| Crystal | Space group | Theory | Result |
|---|---|---|---|
| Au-Al compound Au5Al3 | P4/mmm | ML-r²SCAN | plasma frequency 6.87 eV |
| Zr2P (zirconium phosphide) | Pnma | ML-r²SCAN | plasma frequency 2.70 eV |
| Rb4CaF5 | I4/m | ML-r²SCAN | plasma frequency 1.65 eV |
| Nb5Si3SbIr4 | I4/m | ML-r²SCAN | plasma frequency 2.45 eV |
| AlV3Cu2Mo3 | C2 | ML-r²SCAN | plasma frequency 2.73 eV |
| Ti-Fe-Zn compound TiFeZn | I4mm | ML-r²SCAN | plasma energy in r2SCAN 3.99 eV |
| FeCo4Ni4 | P-3m1 | ML-r²SCAN | plasma frequency 6.55 eV |
| Ba8Ca4Ga3RhAu2 | F-43m | ML-r²SCAN | plasma frequency 1.45 eV |
| Zr-Ag-In compound ZrAgIn11 | P-3m1 | ML-r²SCAN | plasma frequency 4.92 eV |
| Ca-Pt-Au compound Ca5Pt2Au2 | F-43c | ML-r²SCAN | plasma frequency 2.23 eV |
| Y2Pd6Ge (yttrium palladium germanide) | P-3m1 | ML-r²SCAN | plasma frequency 4.03 eV |
| La-Y-Sn compound La3Y2Sn3 | P63/mcm | ML-r²SCAN | plasma frequency 1.67 eV |
| Mg-Ti-Cu compound Mg14TiCu | P-6m2 | ML-r²SCAN | plasma frequency 3.84 eV |
| BiAlRhO6 (bismuth aluminum rhodium oxide) | P-31c | ML-r²SCAN | plasma frequency 1.34 eV |
| Ag2Ni2Ga | Immm | ML-r²SCAN | plasma frequency 5.62 eV |
| Sc8MgCu2 | C2/m | ML-r²SCAN | plasma frequency 1.50 eV |